Machine-learning estimates, not calculations

Within ML-estimated HSE06, the Ni_Hf-Cu_i pair in monoclinic HfO2 is found to have a pair binding energy (Ni_Hf(-2) + Cu_i(0) → Ni_Hf–Cu_i(-2)) of 1.57 eV.
A N atom at an interstitial site beside Al in place of one C atom in 4H-SiC was studied in surrogate HSE06, where its binding energy (positive if they attract) (Fermi level at mid-gap) equals 1.16 eV.